formula	method	remark	result
InxAl1−xAs (x = 0.625)/InP heterojunction grown on GaSb(001)	ML-HSE06 + spin-orbit coupling	this method failed a lab check	valence band lineup (In0.625Al0.375As measured from InP) 0.2 eV
InAs1−xPx (x = 0.4375)/In0.5Al0.5As0.875Sb0.125 heterojunction grown on AlP0.3125Sb0.6875(110)	ML-HSE06 + spin-orbit coupling	this method failed a lab check	valence band lineup (InAs0.5625P0.4375 measured from In0.5Al0.5As0.875Sb0.125) 0.0 eV
Si0.6875Ge0.3125/ZnSe0.8125Te0.1875 on Si(001)	ML-HSE06 + spin-orbit coupling	this method failed a lab check	valence band lineup (Si0.6875Ge0.3125 measured from ZnSe0.8125Te0.1875) 0.4 eV
GaAs1−xPx (x = 0.125)/In0.125Ga0.875P0.8125Sb0.1875 heterojunction grown on In0.875Al0.125P(001)	ML-HSE06 + spin-orbit coupling	this method failed a lab check	valence band lineup (GaAs0.875P0.125 measured from In0.125Ga0.875P0.8125Sb0.1875) 0.0 eV
InxGa1−xSb (x = 0.1875)/InxAl1−xAs (x = 0.0625) heterojunction grown on GaSb(001)	ML-HSE06 + spin-orbit coupling	this method failed a lab check	valence band lineup (In0.1875Ga0.8125Sb measured from In0.0625Al0.9375As) 0.9 eV
InxGa1−xAs (x = 0.25)/InxAl1−xAs (x = 0.8125) heterojunction grown on GaAs(001)	ML-HSE06 + spin-orbit coupling	this method failed a lab check	valence band lineup (In0.25Ga0.75As measured from In0.8125Al0.1875As) -0.1 eV
In0.125Al0.3125Ga0.5625As/ZnSe heterojunction grown on Ge(001)	ML-HSE06 + spin-orbit coupling	this method failed a lab check	valence band lineup (In0.125Al0.3125Ga0.5625As measured from ZnSe) 0.8 eV
HgxCd1−xTe (x = 0.5625)/Cd0.6875Mg0.3125S0.1875Te0.8125 heterojunction grown on CdTe(001)	ML-HSE06 + spin-orbit coupling	this method failed a lab check	valence band lineup (Hg0.5625Cd0.4375Te measured from Cd0.6875Mg0.3125S0.1875Te0.8125) 0.5 eV
In0.875Al0.125As0.5625P0.4375/In0.375Al0.625As on In0.125Ga0.875As(110)	ML-HSE06 + spin-orbit coupling	this method failed a lab check	valence band lineup (In0.875Al0.125As0.5625P0.4375 measured from In0.375Al0.625As) 0.2 eV
In0.0625Al0.9375As0.4375Sb0.5625/InxAl1−xP (x = 0.625) heterojunction grown on GaAs(001)	ML-HSE06 + spin-orbit coupling	this method failed a lab check	valence band lineup (In0.0625Al0.9375As0.4375Sb0.5625 measured from In0.625Al0.375P) 1.0 eV
InxGa1−xSb (x = 0.4375)/In0.6875Al0.125Ga0.1875Sb heterojunction grown on CdTe(001)	ML-HSE06 + spin-orbit coupling	this method failed a lab check	valence band lineup (In0.4375Ga0.5625Sb measured from In0.6875Al0.125Ga0.1875Sb) 0.1 eV
In0.1875Ga0.8125As/In0.5625Al0.25Ga0.1875As on GaAs(110)	ML-HSE06 + spin-orbit coupling	this method failed a lab check	valence band lineup (In0.1875Ga0.8125As measured from In0.5625Al0.25Ga0.1875As) 0.0 eV
In0.5Al0.5As/In0.8125Al0.1875As0.9375Sb0.0625 on AlAs0.6875Sb0.3125(001)	ML-HSE06 + spin-orbit coupling	this method failed a lab check	valence band lineup (In0.5Al0.5As measured from In0.8125Al0.1875As0.9375Sb0.0625) -0.4 eV
In0.0625Al0.0625Ga0.875Sb/In0.4375Ga0.5625As0.75Sb0.25 heterojunction grown on AlAs0.125Sb0.875(001)	ML-HSE06 + spin-orbit coupling	this method failed a lab check	valence band lineup (In0.0625Al0.0625Ga0.875Sb measured from In0.4375Ga0.5625As0.75Sb0.25) 0.3 eV
CdS1−xTex (x = 0.0625)/InP heterojunction grown on InP(001)	ML-HSE06 + spin-orbit coupling	this method failed a lab check	valence band lineup (CdS0.9375Te0.0625 measured from InP) -0.6 eV
ZnS1−xTex (x = 0.875)/In0.0625Al0.9375As0.5625Sb0.4375 heterojunction grown on GaSb(110)	ML-HSE06 + spin-orbit coupling	this method failed a lab check	valence band lineup (ZnS0.125Te0.875 measured from In0.0625Al0.9375As0.5625Sb0.4375) -0.3 eV
AlxGa1−xAs (x = 0.625)/AlxGa1−xAs (x = 0.3125) heterojunction grown on GaAs(001)	ML-HSE06 + spin-orbit coupling	this method failed a lab check	valence band lineup (Al0.625Ga0.375As measured from Al0.3125Ga0.6875As) -0.2 eV
In0.25Ga0.75As0.6875Sb0.3125/In0.0625Al0.25Ga0.6875As0.4375Sb0.5625 heterojunction grown on In0.375Al0.625As(001)	ML-HSE06 + spin-orbit coupling	this method failed a lab check	valence band lineup (In0.25Ga0.75As0.6875Sb0.3125 measured from In0.0625Al0.25Ga0.6875As0.4375Sb0.5625) 0.0 eV
InxGa1−xP (x = 0.875)/CdS1−xSex (x = 0.3125) heterojunction grown on InP(001)	ML-HSE06 + spin-orbit coupling	this method failed a lab check	valence band lineup (In0.875Ga0.125P measured from CdS0.6875Se0.3125) 0.7 eV
AlAs1−xPx (x = 0.5625)/InxAl1−xAs (x = 0.8125) heterojunction grown on In0.375Al0.625Sb(110)	ML-HSE06 + spin-orbit coupling	this method failed a lab check	valence band lineup (AlAs0.4375P0.5625 measured from In0.8125Al0.1875As) -0.2 eV
Ge1−xSnx (x = 0.125)/In0.5Al0.5As0.5P0.5 heterojunction grown on AlP(001)	ML-HSE06 + spin-orbit coupling	this method failed a lab check	valence band lineup (Ge0.875Sn0.125 measured from In0.5Al0.5As0.5P0.5) 1.3 eV
Si/GaAs1−xPx (x = 0.125) heterojunction grown on Si0.75Ge0.25(001)	ML-HSE06 + spin-orbit coupling	this method failed a lab check	valence band lineup (Si measured from GaAs0.875P0.125) -0.3 eV
AlAs/InxGa1−xP (x = 0.625) heterojunction grown on GaP0.375Sb0.625(001)	ML-HSE06 + spin-orbit coupling	this method failed a lab check	valence band lineup (AlAs measured from In0.625Ga0.375P) -0.1 eV
MgS1−xSex (x = 0.5625)/GaAs1−xPx (x = 0.3125) heterojunction grown on GaP0.8125Sb0.1875(001)	ML-HSE06 + spin-orbit coupling	this method failed a lab check	valence band lineup (MgS0.4375Se0.5625 measured from GaAs0.6875P0.3125) -1.8 eV
AlSb/AlAs1−xSbx (x = 0.9375) heterojunction grown on In0.875Al0.125As(001)	ML-HSE06 + spin-orbit coupling	this method failed a lab check	valence band lineup (AlSb measured from AlAs0.0625Sb0.9375) 0.0 eV
InxGa1−xAs (x = 0.1875)/Al0.9375Ga0.0625As0.5Sb0.5 heterojunction grown on GaAs(001)	ML-HSE06 + spin-orbit coupling	this method failed a lab check	valence band lineup (In0.1875Ga0.8125As measured from Al0.9375Ga0.0625As0.5Sb0.5) -0.2 eV
In0.3125Ga0.6875As0.75P0.25/Al0.25Ga0.75As0.75Sb0.25 on InP(001)	ML-HSE06 + spin-orbit coupling	this method failed a lab check	valence band lineup (In0.3125Ga0.6875As0.75P0.25 measured from Al0.25Ga0.75As0.75Sb0.25) -0.2 eV
Si1−xSnx (x = 0.09375)/Si1−xGex (x = 0.25) heterojunction grown on Si0.25Ge0.75(001)	ML-HSE06 + spin-orbit coupling	this method failed a lab check	valence band lineup (Si0.90625Sn0.09375 measured from Si0.75Ge0.25) 0.0 eV
In0.625Al0.375As0.0625P0.9375/AlAs1−xPx (x = 0.1875) heterojunction grown on GaAs(001)	ML-HSE06 + spin-orbit coupling	this method failed a lab check	valence band lineup (In0.625Al0.375As0.0625P0.9375 measured from AlAs0.8125P0.1875) 0.1 eV
In0.1875Al0.625Ga0.1875N/GaxAl1−xSb (x = 0.0625) heterojunction grown on Al0.3125Ga0.6875N(0001)	ML-HSE06 + spin-orbit coupling	this method failed a lab check	valence band lineup (In0.1875Al0.625Ga0.1875N measured from Ga0.0625Al0.9375Sb) -1.8 eV
InAs1−xPx (x = 0.125)/Zn0.75Mg0.25S0.4375Te0.5625 heterojunction grown on InP(001)	ML-HSE06 + spin-orbit coupling	this method failed a lab check	valence band lineup (InAs0.875P0.125 measured from Zn0.75Mg0.25S0.4375Te0.5625) 0.6 eV
InP/Hg0.5Zn0.5Se0.6875Te0.3125 heterojunction grown on InP(001)	ML-HSE06 + spin-orbit coupling	this method failed a lab check	valence band lineup (InP measured from Hg0.5Zn0.5Se0.6875Te0.3125) -0.4 eV